ML-DFT-r2SCAN predicts that Mg5CuIn4 (space group P4/mmm) has a lowest plasma frequency ωp of 7.40 eV.
ML-r²SCAN+U gives NiGeSbO6 (space group P-31c) a lowest plasma frequency ωp of 1.08 eV.
ML-DFT-r2SCAN predicts that Sr₂CaMg (space group P4/mmm, tetragonal) has a lowest plasma frequency ωp of 3.60 eV.
ML-DFT-r2SCAN gives CdZnCu₄S₈ (space group P1̄, triclinic) a lowest plasma frequency ωp of 1.07 eV.
ML-DFT-r2SCAN predicts that ZrCo₂Ga₂ (space group I4/mmm, tetragonal) has a lowest plasma frequency ωp of 3.09 eV.
ML-DFT-r2SCAN predicts that Ni5RuAl3Te (space group P4/nmm) has a lowest plasma frequency ωp of 2.20 eV.
ML-DFT-r2SCAN predicts that Ba8CuSi16 (space group Pm) has a lowest plasma frequency ωp of 0.57 eV.
ML-DFT-r2SCAN predicts that LaGa2Zn9 (space group I41/amd) has a lowest plasma frequency ωp of 3.35 eV.
ML-DFT-r2SCAN predicts that La₂Rh₄Sn (space group I4₁/amd, tetragonal) has a lowest plasma frequency ωp of 2.09 eV.
ML-DFT-r2SCAN predicts that FeNi₅P (space group P4/mmm, tetragonal) has a lowest plasma frequency ωp of 2.18 eV.
ML-DFT-r2SCAN predicts that TbPdP (space group P6₃/mmc, hexagonal) has a lowest plasma frequency ωp of 2.17 eV.
ML-r²SCAN+rVV10 gives V₄ZnNi₃Se₁₆ (space group Cc, monoclinic) a lowest plasma frequency ωp of 0.38 eV.
ML-DFT-r2SCAN gives Ca₇CeGa₄₀Pd₂Pt₁₄ (space group Immm, orthorhombic) a lowest plasma frequency ωp of 2.32 eV.
ML-DFT-r2SCAN gives Sc7Pt2Se2 (space group Imm2) a lowest plasma frequency ωp of 0.81 eV.
ML-DFT-r2SCAN gives Pd₆NiSn (space group P1, triclinic) a lowest plasma frequency ωp of 3.25 eV.
ML-DFT-r2SCAN predicts that MnZr₅Sn (space group P4/mmm, tetragonal) has a lowest plasma frequency ωp of 2.09 eV.
ML-DFT-r2SCAN predicts that Ba₂NiRhZn₆ (space group R3̄m, rhombohedral) has a lowest plasma frequency ωp of 2.71 eV.
ML-DFT-r2SCAN gives Ni₂Ag₃Mg₂ (space group P1̄, triclinic) a lowest plasma frequency ωp of 5.12 eV.
ML-DFT-r2SCAN gives Ba₃Ag₉Ga₂ (space group Immm, orthorhombic) a lowest plasma frequency ωp of 2.72 eV.
ML-DFT-r2SCAN gives ordered Sn₀.₁₈₇₅Ge₀.₈₁₂₅ (space group Cm, monoclinic) a lowest plasma frequency ωp of 0.68 eV.
ML-DFT-r2SCAN predicts that Mg12PdIn3 (space group P4/mmm) has a lowest plasma frequency ωp of 5.92 eV.
ML-DFT-r2SCAN predicts that Ba2Cu3Ge2 (space group C2/m) has a lowest plasma frequency ωp of 2.10 eV.
ML-DFT-r2SCAN predicts that MgZr4In2Cu (space group Amm2) has a lowest plasma frequency ωp of 1.93 eV.
ML-DFT-r2SCAN predicts that TiCo₂Si₂ (space group P4/nmm, tetragonal) has a lowest plasma frequency ωp of 2.40 eV.